Approximate values from a learned model for materials that may not exist (not first-principles results):

SnBi6Sc5 in Immm by ML-r2SCAN => reflectance (λ = 550 nm) 54.0 %
V4Ce2N in P21/m by ML-r2SCAN+rVV10 => average volume per atom 16.7 Å^3/atom
In5Sc6Th3Si8 in Pm-3m by ML-r2SCAN => ε2 at 3 eV excluding the intraband (Drude) term 15.2
ZnPtTi in Cmcm by ML-r2SCAN => cohesion energy 4.73 eV/atom
MnAg2SrSb2O8 in P-3 by ML-r2SCAN+U => Poisson's ratio (μ) 0.374
ZnMg6CaO8 in P4/mmm, T = 300 K by ML-r2SCAN => κL 9.7 W/m-K
GaCrMoO6 in P42nm by ML-r2SCAN+U shifted to the HSE06 gap => long-wavelength birefringence 0.084
Au5Sn4Y in P4/mmm by ML-r2SCAN => mass density 11.4 g/cm3
Co3TiLa2Si4 in P-4m2 by ML-r2SCAN => ρ0λ product 22.2 ×10⁻¹⁶ Ω m²
In2MnTe3S in P1 by ML-r2SCAN+rVV10 => logarithmic derivative of the magnetic moment with respect to volume 0.07
Bi6Sc5HoTeSe13 in Cmcm by ML-r2SCAN => lowest bare plasma energy over all polarisations 0.56 eV
InAg2RbCl6 in R3 by ML-r2SCAN+rVV10 shifted to the HSE06 gap => νd 28.2